These calculated values have been blurred a little, so none is exact

Crystal  Case  Functional  Remark  Result
monoclinic HfO2  Y_Hf–F_i center  approximate hybrid DFT (HSE06)  Y_Hf–F_i can rearrange into a lower defect; F_i can rearrange into a lower defect  binding energy (Fermi energy at the conduction band edge, energy released on pairing) 0.12 eV
4H-SiC  F_C–Mg_Si center  approximate hybrid DFT (HSE06)  at or just beyond a band edge in HSE06  (2+/+) level relative to the valence band maximum 0.03 eV